Surrogate-model predictions

Q: What does estimated r2SCAN+rVV10 give for P6/mmm ZrB2(0001) on I-42d CuBS2(110) (remark: this method failed a lab check: work of separation)?
A: The interfacial work of separation is 2.7 J/m².

Task: estimate the estimated r2SCAN+rVV10 result for TaN(101̄0) [P6̄2m] grown on cubic ZrC(100).
Answer: interfacial work of separation 2.7 J/m²

Task: estimate the estimated r2SCAN+rVV10 result for hexagonal FeSn(202̄1) grown on cubic Co(111).
Answer: interfacial work of separation 3.1 J/m²

Q: What does estimated r2SCAN+rVV10 give for hexagonal BaAg₅(112̄1) grown on cubic TiTc(110)?
A: The interfacial work of separation is 2.2 J/m².

Q: What does estimated r2SCAN+rVV10 give for P4/nmm LaSF(001) on R-3m CuAlO2(01-12)?
A: The interfacial work of separation is 0.6 J/m².

Task: estimate the estimated r2SCAN+rVV10 result for Pmn21 WTe2(001) on R-3m CdCl2(0001) (remark: this method failed a lab check: work of separation).
Answer: interfacial work of separation 0.2 J/m²

Q: What does estimated r2SCAN+rVV10 give for rhombohedral AgScO₂(0001) grown on rhombohedral KLaS₂(0001)?
A: The interfacial work of separation is 1.7 J/m².

Task: estimate the estimated r2SCAN+rVV10 result for Pt(001) on NbSi2(11−21) (C40 structure) (remark: this method has passed no lab check, and failed one on pairs that react).
Answer: interfacial work of separation 4.8 J/m²

Q: What does estimated r2SCAN+rVV10 give for cubic YP(100) grown on cubic Ti₃InN(100)?
A: The interfacial work of separation is 2.8 J/m².

Q: What does estimated r2SCAN+rVV10 give for Nb(110) on TiB(210) (FeB structure) (remark: this method has passed no lab check, and failed one on pairs that react)?
A: The interfacial work of separation is 4.4 J/m².

Task: estimate the estimated r2SCAN+rVV10 result for cubic Mo(110) grown on hexagonal Tm(0001).
Answer: interfacial work of separation 3.6 J/m²

Q: What does estimated r2SCAN+rVV10 give for tetragonal AuBr(001) grown on rhombohedral ZnTiO₃(0001)?
A: The interfacial work of separation is 0.3 J/m².

Q: What does estimated r2SCAN+rVV10 give for cubic VIr₃(100) grown on orthorhombic ScGe₂(010)?
A: The interfacial work of separation is 5.3 J/m².

Task: estimate the estimated r2SCAN+rVV10 result for P-62m TaN(10-11) on Pnma LaFeO3(100) (remark: this method failed a lab check: work of separation).
Answer: interfacial work of separation 2.5 J/m²

Task: estimate the estimated r2SCAN+rVV10 result for cubic TmTl(100) grown on hexagonal Ta₄AlC₃(0001).
Answer: interfacial work of separation 3.3 J/m²

Q: What does estimated r2SCAN+rVV10 give for hexagonal Re(0001) grown on hexagonal WC(112̄0)?
A: The interfacial work of separation is 5.2 J/m².

Task: estimate the estimated r2SCAN+rVV10 result for cubic CdTe(100) grown on cubic KTaO₃(100).
Answer: interfacial work of separation 0.4 J/m²

Task: estimate the estimated r2SCAN+rVV10 result for hexagonal Pd₂Si(0001) grown on monoclinic Pt₃Si(111̄).
Answer: interfacial work of separation 3.2 J/m²

Task: estimate the estimated r2SCAN+rVV10 result for the wolframite-structured InTaO₄(010)/Ni(111) interface (remark: this method failed a lab check: a work of adhesion's change between two substrates).
Answer: interfacial work of separation 1.8 J/m²

Task: estimate the estimated r2SCAN+rVV10 result for Fm-3m Pt(111) on Fm-3m Rb2PbCl6(111) (remark: this method failed a lab check: work of separation).
Answer: interfacial work of separation 1.1 J/m²

Task: estimate the estimated r2SCAN+rVV10 result for triclinic Mg₂V₂O₇(001) grown on cubic ZnTe(110).
Answer: interfacial work of separation 0.3 J/m²

Q: What does estimated r2SCAN+rVV10 give for F-43m InP(111)A on P63mc CdSe(0001)A?
A: The interfacial work of separation is 0.7 J/m².

Task: estimate the estimated r2SCAN+rVV10 result for hexagonal Nb₅N₆(0001) grown on rhombohedral Sb(0001).
Answer: interfacial work of separation 1.5 J/m²

Q: What does estimated r2SCAN+rVV10 give for rhombohedral AgInO₂(011̄2) grown on tetragonal AgGaS₂(110)?
A: The interfacial work of separation is 0.8 J/m².